crystal  symmetry  theory  remark  result
Mg2Ge2PRuRh  Cmcm  ML-r²SCAN  -  shear modulus 51 GPa
AuI(001) (P4_2/ncm) on a CaBr2(110) (Pnnm) substrate  -  ML-r²SCAN+rVV10 with HSE06 band edges  -  valence offset (film less substrate) 2.77 eV
Co41Al25Zr14Si20 glass (at.%)  -  ML-r²SCAN  a learned potential made the glass  density 6.10 g/cm³
beryllium dihydride  Pnma, #62  ML-r²SCAN  -  mean electron mass 0.66 electron masses